These calculated values have been blurred a little, so none is exact

Formula & Space group & System & Theory & Remark & Result \\
\hline
Hf0.5Zr0.5O2 in hafnia's polar orthorhombic form, with Hf and Zr in alternate (001) planes & - & Ga_Hf-La_Zr pair & approximate HSE06 & some electrons of Ga_Hf–La_Zr(-4) may be the host's own; the host may rearrange around Ga_Hf–La_Zr(-4) & energy of the -2/-4 transition above the valence band top 5.72 eV \\
fluorite CaF2 & - & nearest-neighbour configuration of Y on the Ca sublattice and the Y_Ca substitutional defect & approximate HSE06 & the host may rearrange around Y_Ca–Y_Ca(0) & transition level above valence band (+2/0) 8.14 eV \\
m-HfO2 & - & Zr_Hf-O_i pair & approximate HSE06 & - & location of ε(+2/0) above the valence band edge 0.61 eV \\
4H-SiC & P63mc & nearest-neighbor pair of a S_C substitution and B in place of one Si atom & approximate HSE06 & - & position of the +1/0 level above the VBM 3.16 eV \\
alpha-Al2O3 & R-3c & C on O's site next to F on O's site & approximate HSE06 & - & transition level above valence band (+1/0) 3.05 eV \\
bixbyite In2O3 & - & In vacancy beside Ti on the In site & approximate HSE06 & the host may rearrange around Ti_In–v_In(+1) & +1/-2 level relative to the VBM 1.94 eV \\
diamond cubic Si & Fd-3m & Pt on Si's site next to interstitial C & approximate HSE06 & Pt_Si–C_i(0) can rearrange into a lower defect; the host may rearrange around Pt_Si–C_i(0); Pt_Si–C_i can rearrange into a lower defect & ε(0/-1) referenced to the valence band edge 0.45 eV \\
hexagonal La2O3 & - & 1NN complex of substitutional Ge on the La site with the O monovacancy & approximate HSE06 & - & -1/-3 charge-state transition energy above the VBM 4.42 eV \\
wurtzite AlN & - & Ca on Al's site next to Ge on Al's site & approximate HSE06 & - & thermodynamic charge transition level (0/-2) from the valence band 5.5 eV \\
α-quartz SiO2 & - & C in place of one Si atom next to a Mg_Si substitution & approximate HSE06 & C_Si–Mg_Si can rearrange into a lower defect & ε(0/-1) above the valence band maximum 1.93 eV \\
anatase TiO2 & - & aluminum substituting for titanium next to a Nb_Ti substitution & approximate HSE06 & - & ε(+1/0) above the valence band maximum 0.77 eV \\
diamond-cubic Ge & Fd-3m & nearest-neighbor pair of P at a Ge site and P at a Ge site & approximate HSE06 & - & transition level above valence band (+1/0) 0.12 eV \\
α-GaN & - & Ca on Ga's site next to interstitial F & approximate HSE06 & Ca_Ga–F_i(+1) can rearrange into a lower defect; Ca_Ga–F_i(0) can rearrange into a lower defect; Ca_Ga–F_i can rearrange into a lower defect & +1/0 thermodynamic level (from VBM) 0.53 eV \\
wurtzite ZnO & - & vacancy left by a missing O atom in the first coordination shell of Cl substituting for O & approximate HSE06 & - & ε(+3/+1) above the valence band maximum 1.32 eV \\
bulk 2H-WSe2 & - & P_Se-P_Se complex & approximate HSE06 & P_Se–P_Se(-1) has its parts in two layers; P_Se–P_Se(-2) has its parts in two layers & transition level for -1/-2 relative to the VBM 0.29 eV \\
β-Si3N4 & - & B on Si's site next to Si on N's site & approximate HSE06 & B_Si–Si_N(0) can rearrange into a lower defect; B_Si–Si_N(-2) can rearrange into a lower defect; B_Si–Si_N can rearrange into a lower defect & ε(0/-2) above the valence band maximum 3.8 eV \\
cubic BN & - & C_N substitutional defect in the first coordination shell of substitutional Be on the B site & approximate HSE06 & - & 0/-1 ionization level above the VBM 1.49 eV \\
monoclinic ZrO2 & P21/c & N substituting for O paired with a Sc_Zr substitution & approximate HSE06 & N_O–Sc_Zr(+4) may not be converged; the host may rearrange around N_O–Sc_Zr(+3) & position of the +4/+3 level above the VBM 1.23 eV \\
rhombohedral LaAlO3 & R-3c & Mg_Al-Sr_La pair & approximate HSE06 & the host may rearrange around Mg_Al–Sr_La(+2); the host may rearrange around Mg_Al–Sr_La(+1) & position of the +2/+1 level above the VBM 0.02 eV \\
hafnon, HfSiO4 & - & La at a site normally held by Hf immediately neighbouring La substituting for Hf & approximate HSE06 & - & ε(0/-1) − E_V 0.6 eV \\
zinc-blende InP & - & first-neighbour pair formed by P occupying one In site and Sn substituting for In & approximate HSE06 & - & thermodynamic +2/+1 level above the valence band 0.43 eV \\
zinc-blende GaAs & F-43m & N occupying one As site adjacent to the Ga-on-As substitution & approximate HSE06 & at or just beyond a band edge in HSE06 & +2/+1 ionization level above the VBM 0.25 eV \\
quartz-type GeO2 & - & B atom occupying a Ge site & approximate HSE06 & - & position of the 0/-1 level above the VBM 2.11 eV \\
cuprite Cu2O & - & vacancy left by a missing O atom adjacent to Zn at a site normally held by Cu & approximate HSE06 & - & location of ε(0/-1) above the valence band edge 2.03 eV \\
rock-salt MgO & - & B_Mg-V_O pair & approximate HSE06 & B_Mg–v_O can rearrange into a lower defect & +2/+1 charge-state transition energy above the VBM 3.93 eV \\
cubic Y2O3 & - & complex of an extra H atom between lattice sites and a single Al atom replacing Y at nearest-neighbour separation & approximate HSE06 & - & +2/+1 thermodynamic level (from VBM) 1.15 eV \\
bulk 2H-MoS2 & - & Ta at a site normally held by Mo and one H atom in an interstitial position side by side & approximate HSE06 & - & ε(0/-1) − E_V 1.79 eV \\
diamond & - & Si substituting for C next to substitutional Sn on the C sublattice & approximate HSE06 & - & (+2/+1) level measured from the valence band maximum 1.4 eV \\
zinc-blende ZnSe & - & Se vacancy with the Al-on-Zn substitution as its nearest neighbour & approximate HSE06 & - & E(+3/+1) − E_VBM 0.79 eV \\
2H-WS2 & P63/mmc & Mo_W-V_S complex & approximate HSE06 & - & transition level above valence band (0/-1) 0.86 eV \\
ZrSiO4 & I41/amd & N at a site normally held by O and P substituting for Si side by side & approximate HSE06 & - & E(0/-2) − E_VBM 6.23 eV \\
sphalerite-type CdTe & - & V_Te defect directly beside a single In atom replacing Cd & approximate HSE06 & - & +3/+1 level, VBM-referenced 0.53 eV \\